Rough figures, taken from calculations and perturbed at random

According to approximate HSE06, a complex of Zn on the Al sublattice and Zr at a site normally held by Al at nearest-neighbour separation in α-Al2O3 (remark: Zn_Al–Zr_Al(-3) has rearranged away from the named sites; some electrons of Zn_Al–Zr_Al(-3) may be the host's own) has a transition level for -1/-3 relative to the VBM of 7.99 eV.
At the approximate HSE06 level, B on Ge's site next to In on Ge's site in diamond-cubic Ge [Fd-3m] shows a binding energy (positive if they attract) (B_Ge(-1) + In_Ge(-1) → B_Ge–In_Ge(-2)) of -0.01 eV.
According to approximate HSE06, S substituting for C and the C_Si substitutional defect on neighbouring sites in 4H-SiC (remark: C_Si–S_C can rearrange into a lower defect) has a binding energy of the complex formed via C_Si(0) + S_C(0) → C_Si–S_C(0) of 2.85 eV.
According to approximate HSE06, the nearest-neighbour configuration of a vacant O site and a single Mg atom replacing Hf in polar orthorhombic HfO2 has a binding energy (positive if they attract) (Mg_Hf(-2) + v_O(+2) → Mg_Hf–v_O(0)) of 1.7 eV.
At the approximate HSE06 level, the 1NN complex of the Si_Zr substitutional defect with one F atom in an interstitial position in monoclinic ZrO2 (remark: some electrons of Si_Zr–F_i(-3) may be the host's own; Si_Zr–F_i can rearrange into a lower defect; some electrons of Si_Zr(-2) may be the host's own; F_i can rearrange into a lower defect) shows a defect-pair binding energy for Si_Zr(-2) + F_i(-1) → Si_Zr–F_i(-3) of 0.47 eV.
At the approximate HSE06 level, As at a site normally held by Te paired with a vacancy on the Cd sublattice at nearest-neighbour distance in zinc-blende CdTe [F-43m] (remark: As_Te–v_Cd(+2) can rearrange into a lower defect; the host may rearrange around As_Te–v_Cd(-1); As_Te–v_Cd can rearrange into a lower defect) shows a E(+2/-1) − E_VBM of 0 eV.
At the approximate HSE06 level, S occupying one N site and the V_Al defect on neighbouring sites in wurtzite AlN (remark: S_N–v_Al can rearrange into a lower defect; v_Al can rearrange into a lower defect) shows a binding energy at E_F = mid-gap of 3.25 eV.
According to approximate HSE06, the F_O-H_i complex in Hf0.5Zr0.5O2 in hafnia's polar orthorhombic form, with Hf and Zr in alternate (001) planes has a charge-conserving binding energy for F_O(+1) + H_i(+1) → F_O–H_i(+2) of -0.18 eV.
According to approximate HSE06, F_O–V_O pair with charge +3 in LaAlO3 (rhombohedral) (remark: The guest and the vacancy have formal charges of one sign, so they may repel, and be kept together only by the definition) has a migration barrier (in all three dimensions) of 1.13 eV.
According to approximate HSE06, F on O's site next to N on O's site in bixbyite Sc2O3 has an energy released by the reaction F_O(0) + N_O(-1) → F_O–N_O(-1) of 0 eV.
According to approximate HSE06, C on N's site next to Mg on Ga's site in wurtzite GaN [P63mc] (remark: the host may rearrange around C_N(+3)) has a binding energy (positive if they attract) (C_N(+3) + Mg_Ga(0) + h⁺ → C_N–Mg_Ga(+4)) of 2.89 eV.
At the approximate HSE06 level, a C_O substitution in rutile SnO2 shows a transition level above valence band (+2/-1) of 2.48 eV.
At the approximate HSE06 level, a vacant Ca site next to an extra, interstitial H atom in fluorite CaF2 shows a binding energy for E_F pinned at mid-gap of 2.06 eV.
According to approximate HSE06, C replacing a Si atom paired with a K interstitial in low quartz (SiO2) has a binding energy (positive if they attract) (C_Si(0) + K_i(0) → C_Si–K_i(0)) of 2.6 eV.
At the approximate HSE06 level, the C_Si-F_i complex in diamond cubic Si [Fd-3m] shows a defect-pair binding energy for C_Si(0) + F_i(-1) → C_Si–F_i(-1) of -0.13 eV.
At the approximate r2SCAN level, the +2 state of diffusing Ni interstitials in Y2O3 [Ia-3] (bixbyite, unpaired electrons: 2) shows a migration barrier (in all three dimensions) of 1.26 eV.
At the approximate HSE06 level, the Si_B substitutional defect in the first coordination shell of an interstitial H atom in c-BAs shows an equilibrium binding energy at the conduction band's bottom of 1.49 eV.
According to approximate r2SCAN, Zn_Pt with a neighbouring V_Pt in fcc Pt has a hopping barrier for long-range diffusion (in all three dimensions) of 1.5 eV.
At the approximate HSE06 level, O at an interstitial site adjacent to a vacant Ge site in SiGe, ordered as zinc blende (the real alloy is random) (remark: v_Ge–O_i(-2) can rearrange into a lower defect; the host may rearrange around v_Ge–O_i(-2); v_Ge–O_i can rearrange into a lower defect; v_Ge(-2) can rearrange into a lower defect) shows a fixed-charge binding energy for v_Ge(-2) + O_i(0) → v_Ge–O_i(-2) of 2.44 eV.